1. orthorhombic AlTa2O4 [Imm2, No. 44]: ML-r2SCAN+rVV10 estimated band gap Eg 0.0 eV
2. orthorhombic BiP3Rh4 [Pca21, No. 29]: ML-DFT-r2SCAN estimated band gap Eg 0.0 eV